| crystal | space group | method | work function φ [eV] |
|---|---|---|---|
| Bi6Cr(131) surface | Cmcm | ML-DFT (r2SCAN) | 4.0 |